Surrogate-model predictions

According to surrogate HSE06, the Sc-on-Al substitution adjacent to the Co interstitial in wurtzite AlN has a binding energy (positive if they attract) (Sc_Al(0) + Co_i(+1) → Sc_Al–Co_i(+1)) of 0.25 eV.

According to ML-estimated HSE06, Cr migration by the interstitial mechanism in HfZrO4 (space group Pc) (ordered ferroelectric, charge +2) has a long-range migration barrier of 2.42 eV.

At the ML-predicted HSE06 level, a complex of Ge replacing a Si atom and a Ta_Hf substitution in hafnon, HfSiO4 (remark: shallow levels aren't counted) shows a transition level below conduction band (0/-1) of 1.61 eV.

At the ML-estimated HSE06 level, Zn on Al's site next to interstitial Al in zinc-blende AlAs (space group F-43m) shows a neutral-state association energy of 2.73 eV.

According to ML-HSE06, Cl_C + V_C complex carrying total charge +1 in SiC (3C) has a migration barrier of 4.44 eV.

According to ML-estimated HSE06, a nearest-neighbor pair of a Be atom at an interstitial site and S on the C site in C (space group Fd-3m) has a fixed-charge binding energy (q = +3) of -2.27 eV.

At the ML-HSE06 level, Sn on Si's site next to Sn on Si's site in β-Si3N4 shows a binding energy for Sn_Si(0) + Sn_Si(0) → Sn_Si–Sn_Si(0) of -0.18 eV.

According to surrogate HSE06, F(i) carrying total charge +1 in wurtzite ZnO has a kinetic barrier to long-range diffusion of 1.84 eV.

At the ML-HSE06 level, the C_O-Y_Ga complex in β-Ga2O3 shows a binding energy, neutral complex from neutral partners of -0.67 eV.

At the estimated HSE06 level, a V_Ga vacancy paired with a Be_i interstitial in InGaZnO4 (space group P2/m) (an ordered alloy) shows a binding energy (positive if they attract) (v_Ga(-3) + Be_i(+2) → v_Ga–Be_i(-1)) of 4.34 eV.

According to estimated HSE06, migration of interstitial silicon in WS2 (space group P63/mmc) (bulk 2H, charge +2) has a migration enthalpy of 1.28 eV.

At the estimated HSE06 level, substitutional Ca on the Hf site directly beside interstitial Mn in monoclinic HfO2 shows a binding energy associated with Ca_Hf(-2) + Mn_i(+1) → Ca_Hf–Mn_i(-1) of 0.95 eV.

At the estimated HSE06 level, interstitial C next to interstitial O in bixbyite In2O3 (space group Ia-3) shows a binding energy (positive if they attract) (Fermi level at mid-gap) of 1.61 eV.

At the ML-estimated HSE06 level, the Mg_Sr-P_Ti complex in tetragonal SrTiO3 shows an energy lowering upon pairing, Mg_Sr(0) + P_Ti(+1) → Mg_Sr–P_Ti(+1) of 0.05 eV.

According to ML-predicted HSE06, the 1NN complex of the Li_i defect with one Sc atom in place of a host Mg atom in rock-salt MgO has a binding energy (positive if they attract) (Sc_Mg(+1) + Li_i(+1) → Sc_Mg–Li_i(+2)) of -0.49 eV.

According to surrogate r2SCAN, the +2 state of vacancy-mediated Ni_Zr (V_Zr partner) in tetragonal ZrO2 has a kinetic barrier to long-range diffusion of 3.45 eV.